Neural-network predictions for possibly hypothetical materials (not simulated directly):

Formula, Space group, Case, Functional, Remark, Result
ScCu2Ga2, P4/nmm, -, ML-r2SCAN, -, reflectivity at 633 nm 57 %
CsYHgTe3, Cmcm, -, ML-r²SCAN+rVV10 shifted to the HSE06 gap, -, optical anisotropy Δn (589 nm) 0.4
GeP2Se6, R3, P vacancy, ML-HSE06, further charges may be stable, charge-state transition level (0/1-) under the CBM 0.3 eV
Li2ZrTe3, C2/m, -, ML-r²SCANh, -, net magnetization 0.00 μB per atom
Pb2BaO2ICl, Cm, -, ML-r²SCAN+rVV10 shifted to the HSE06 gap, -, direct optical absorption onset E_onset at 10 μm⁻¹ 4.2 eV
Ca4B2S6O25, P-3, -, ML-r2SCAN, -, gap to the next-higher conduction band 0.4 eV
ordered MgTe0.5Se0.5, R-3m, -, ML-HSE06, -, estimated lowest direct energy gap with spin–orbit effects 2.2 eV
Cd3In5Ga12Rh10, R-3m, -, ML-r2SCAN, -, reflectivity at 550 nm 52 %
GaPdPt, P-3, -, ML-r2SCAN, -, solar-weighted absorptance of an optically thick sample 40 %
LaBi2Se4I, P4/mmm, -, ML-r2SCAN, -, equivalent Debye temperature for the first phonon frequency moment 196 K
Ga3Si2O6Cl5, C2/m, -, ML-HSE06, -, birefringence 0.06
ordered TaTi2Ge0.5Si0.5, P4/mmm, -, ML-r2SCAN, -, Pugh's ductility index (B/G) 2.5